Surrogate-model predictions

1. P4/nmm BaHfN2(001) on Pbcm CaNb2O4(100): ML-r²SCAN+rVV10 ideal work of separation (W_sep) 1.07 J/m²
2. Tb (0001) (P63/mmc)/BeSe (111)A (F-43m): ML-r²SCAN+rVV10 (remark: this method failed a lab check: work of separation) ideal work of separation (W_sep) 2.06 J/m²
3. ZrH2 (101) (I4/mmm)/GdTaO4 (001) (P2/c): ML-r²SCAN+rVV10 (remark: this method failed a lab check: work of separation) ideal work of separation (W_sep) 1.35 J/m²
4. C2/c Ta6S(100) on Pna21 LiB3O5(100): ML-r²SCAN+rVV10 (remark: this method failed a lab check: work of separation) ideal work of separation (W_sep) 0.95 J/m²
5. NbIr (110) (P4/mmm)/KMgF3 (100) (Pm-3m): ML-r²SCAN+rVV10 (remark: this method failed a lab check: work of separation) ideal work of separation (W_sep) 1.11 J/m²
6. PdSb2 (100) (Pa-3)/Re (10-10) (P63/mmc): ML-r²SCAN+rVV10 ideal work of separation (W_sep) 2.66 J/m²
7. Al (110) (Fm-3m)/CuSe2 (001) (Pnnm): ML-r²SCAN+rVV10 ideal work of separation (W_sep) 1.82 J/m²
8. YVO4 (110)–Sb (0001) interface: ML-r²SCAN+rVV10 (remark: this method failed a lab check: a work of adhesion's change between two substrates) separation work 0.28 J/m²
9. MoSi2 (001) (I4/mmm)/CoSi (100) (P213): ML-r²SCAN+rVV10 ideal work of separation (W_sep) 3.93 J/m²
10. Fe (100) (Im-3m)/PtCoO2 (01-12) (R-3m): ML-r²SCAN+rVV10 ideal work of separation (W_sep) 3.23 J/m²
11. Fm-3m PtSn2(110) on Pm-3m YbHg(100): ML-r²SCAN+rVV10 ideal work of separation (W_sep) 2.21 J/m²
12. Ti2Se (010) (Pnnm)/Ti2N (110) (P42/mnm): ML-r²SCAN+rVV10 ideal work of separation (W_sep) 3.45 J/m²